Estimates from a network trained on simulations for real and hypothetical materials (not calculations):

[ML-r2SCAN+rVV10] Pt(111)/Pd₂Si(101̄1) interface (remark: this method failed a lab check): ideal work of separation = 3.33 J/m2
[ML-r2SCAN+rVV10] Co(0001)/Sr-ended SrZrO₃(010) interface (remark: this method failed a lab check): ideal work of separation = 1.20 J/m2
[ML-r2SCAN+rVV10] Ga(010)/diamond-type C(111) interface (remark: this method failed a lab check): ideal work of separation = 0.82 J/m2
[ML-r2SCAN+rVV10] Cu(111)/YF₃(001) interface (remark: this method failed a lab check): ideal work of separation = 0.59 J/m2
[ML-r2SCAN+rVV10] Pb(111)/LaScO₃(010) interface (remark: this method failed a lab check): ideal work of separation = 1.01 J/m2
[ML-r2SCAN+rVV10] Ni(111) on MoB2(10−14) (rhombohedral MoB2 structure) (remark: this method failed a lab check): ideal work of separation = 4.02 J/m2
[ML-r2SCAN+rVV10] Ta(110)/MoN-ended MoN(112̄0) interface (remark: this method failed a lab check): ideal work of separation = 4.83 J/m2
[ML-r2SCAN+rVV10] Ir(001)/Ta₂Si(101) interface (remark: this method failed a lab check): ideal work of separation = 5.85 J/m2
[ML-r2SCAN+rVV10] Pt(001)/LaAlO₃(101̄4) interface (remark: this method failed a lab check): ideal work of separation = 1.52 J/m2
[ML-r2SCAN+rVV10] Re(0001)/Ta₃N₅(110) interface (remark: this method failed a lab check): ideal work of separation = 2.32 J/m2
[ML-r2SCAN+rVV10] Sb(0001) on Ti-ended Ti2GaC(0001) (211 MAX structure) (remark: this method failed a lab check): ideal work of separation = 2.19 J/m2
[ML-r2SCAN+rVV10] Pd(111)/Si-ended Mo₅Si₃(110) interface (remark: this method failed a lab check): ideal work of separation = 4.02 J/m2
[ML-r2SCAN+rVV10] Nb(110)/CaWO₄(001) interface (remark: this method failed a lab check): ideal work of separation = 1.79 J/m2
[ML-r2SCAN+rVV10] Ru(0001)/W₂B(101) interface (remark: this method failed a lab check): ideal work of separation = 5.51 J/m2
[ML-r2SCAN+rVV10] Sc(0001)/LiAlO₂(100) interface (remark: this method failed a lab check): ideal work of separation = 1.19 J/m2
[ML-r2SCAN+rVV10] Rh(001)/La₂SiO₅(1̄01) interface (remark: this method failed a lab check): ideal work of separation = 1.38 J/m2
[ML-r2SCAN+rVV10] Ba(110)/LiAlO₂(100) interface (remark: this method failed a lab check): ideal work of separation = 0.47 J/m2
[ML-r2SCAN+rVV10] V(110) on O-ended PtCoO2(0001) (delafossite structure) (remark: this method failed a lab check): ideal work of separation = 5.48 J/m2
[ML-r2SCAN+rVV10] Ti(0001)/C-ended W₂C(110) interface (remark: this method failed a lab check): ideal work of separation = 5.10 J/m2
[ML-r2SCAN+rVV10] Ir(001)/TaB(111) interface (remark: this method failed a lab check): ideal work of separation = 5.79 J/m2
[ML-r2SCAN+rVV10] Pt(001) on KCl(001) (rock salt structure) (remark: this method failed a lab check): ideal work of separation = 0.56 J/m2
[ML-r2SCAN+rVV10] Ca(111) on SiO2(001) (α-cristobalite structure) (remark: this method failed a lab check): ideal work of separation = 2.65 J/m2
[ML-r2SCAN+rVV10] Sc(0001)/BaO-ended BaSnO₃(001) interface (remark: this method failed a lab check): ideal work of separation = 1.57 J/m2
[ML-r2SCAN+rVV10] Na(110) on ZrO2(110) (polar orthorhombic hafnia structure) (remark: this method failed a lab check): ideal work of separation = 0.97 J/m2